# Machine-learning estimates (not calculations)

| compound | symmetry | system | method | remark | result |
|---|---|---|---|---|---|
| Al4Si3O12 | I222 | - | ML-r²SCAN | without LO-TO splitting | highest zone-center phonon frequency 1086 cm-1 |
| La/ZnO (0001) interface | - | - | ML-r2SCAN with HSE06 band edges | this method failed a lab check | electron barrier -0.10 eV |
| MgNiP2O7 | P21/c | (100) surface | ML-r2SCAN+U | - | ionization energy 7.53 eV |
| amorphous Si74Ge21P5 oxide | - | - | ML-r2SCAN+rVV10 | a learned potential made the glass | formation energy -2.66 eV/atom |